Task: estimate the ML-r2SCAN+rVV10 result for a film of cubic NaCl (110) on orthorhombic PtO$_{2}$ (100), coincidence cell 2 (remark: this method failed a lab check).
Answer: work of separation (WoS) 0.98 J/m^2

Task: estimate the ML-r2SCAN+rVV10 result for a film of cubic AlSb (100) on tetragonal LaSF (001), coincidence cell 2 (remark: this method failed a lab check).
Answer: work of separation (WoS) 0.67 J/m^2

Task: estimate the ML-r2SCAN+rVV10 result for a film of cubic YB$_{6}$ (111) on cubic HfO$_{2}$ (110) (remark: this method failed a lab check).
Answer: work of separation (WoS) 1.54 J/m^2

Task: estimate the ML-r2SCAN+rVV10 result for a film of cubic TaC (100) on cubic YbIn (100), coincidence cell 3 (remark: this method failed a lab check).
Answer: work of separation (WoS) 2.10 J/m^2

Q: What does ML-r2SCAN+rVV10 give for a film of cubic Na$_{2}$O (110) on hexagonal Na$_{3}$As (0001) (remark: this method failed a lab check)?
A: The work of separation (WoS) is 0.67 J/m^2.

Q: What does ML-r2SCAN+rVV10 give for a film of cubic AgBr (100) on W (100) [Im$\bar{3}$m], coincidence cell 4 (remark: this method failed a lab check)?
A: The work of separation (WoS) is 2.33 J/m^2.

Task: estimate the ML-r2SCAN+rVV10 result for P3121 BaZnO2(10-10) on Fd-3m Si(110) (remark: this method failed a lab check).
Answer: work of separation (WoS) 2.33 J/m^2

Task: estimate the ML-r2SCAN+rVV10 result for a film of cubic TaN (100) on hexagonal TaB$_{2}$ (10$\bar{1}$2) (remark: this method failed a lab check).
Answer: work of separation (WoS) 3.70 J/m^2

Q: What does ML-r2SCAN+rVV10 give for a film of cubic HfN (100) on tetragonal NbP (101), coincidence cell 3 (remark: this method failed a lab check)?
A: The work of separation (WoS) is 2.76 J/m^2.

Task: estimate the ML-r2SCAN+rVV10 result for Pca21 ZrO2(210) on F-43m AlP(110), fit 3 (remark: this method failed a lab check).
Answer: work of separation (WoS) 1.49 J/m^2

Q: What does ML-r2SCAN+rVV10 give for Fd-3m HfW2(110) on Fm-3m BaF2(111) (remark: this method failed a lab check)?
A: The work of separation (WoS) is 1.15 J/m^2.

Task: estimate the ML-r2SCAN+rVV10 result for a film of orthorhombic YSi (001) on hexagonal LaSeF (10$\bar{1}$0) (remark: this method failed a lab check).
Answer: work of separation (WoS) 0.83 J/m^2

Q: What does ML-r2SCAN+rVV10 give for a film of tetragonal CoPt (001) on rhombohedral TeO$_{3}$ (01$\bar{1}$2) (remark: this method failed a lab check)?
A: The work of separation (WoS) is 4.23 J/m^2.

Task: estimate the ML-r2SCAN+rVV10 result for Pm-3m SmRh(110) on I4/mmm OsAl2(001) (remark: this method failed a lab check).
Answer: work of separation (WoS) 2.73 J/m^2

Task: estimate the ML-r2SCAN+rVV10 result for a film of hexagonal Ta$_{5}$N$_{6}$ (0001) on tetragonal Cu$_{2}$HgGeS$_{4}$ (110) (remark: this method failed a lab check).
Answer: work of separation (WoS) 2.51 J/m^2

Q: What does ML-r2SCAN+rVV10 give for a film of cubic ErAs (100) on cubic AlP (110) (remark: this method failed a lab check)?
A: The work of separation (WoS) is 0.68 J/m^2.